formula, space group, case, method, remark, result
U2Cd2Ge3O13, C2/m, at 300 K, ML-r²SCAN+U, -, isotopically pure lattice thermal conductivity 2.57 W/(m K)
FeBr2·4H2O, P21/c, "O migration by the vacancy mechanism, charge: -2, path: the easiest", ML-r²SCAN on a learned potential's paths, -, migration barrier 0.78 eV
Pt2Te3(0001)/RbSmO2(0001), -, -, ML-r²SCAN+rVV10 with HSE06 band edges, this method failed a lab check; 4f levels left out, electron barrier 4.23 eV
amorphous 93HfO2–7SiO2 (mol%), -, -, ML-r2SCAN, a learned potential made the glass, static dielectric constant 17.9